compound & space group & functional & real dielectric function ε$_{1}$(633 nm) \\
\hline
tetragonal Co$_{4}$Ga$_{3}$ & I4/mmm, #139 & ML-r2SCAN & -0.8 \\
cubic AlZnMgSc & F-43m, #216 & ML-r2SCAN & 2.8 \\
monoclinic TiSbSe$_{4}$ & C2/m, #12 & ML-r2SCAN+rVV10 & 5.5 \\
La4AsN2Se & P2/m & ML-r2SCAN+rVV10 & 8.3 \\
SrPrGeIn2 & P4/nmm & ML-r2SCAN & 3.4 \\
tetragonal AuNb$_{4}$Si & P4/mcc, #124 & ML-r2SCAN & -0.2 \\
tetragonal GaRh$_{4}$Sr$_{2}$Ge$_{3}$ & P-4m2, #115 & ML-r2SCAN & -6.0 \\
tetragonal Al$_{2}$PdFe & P4/mmm, #123 & ML-r2SCAN & -0.4 \\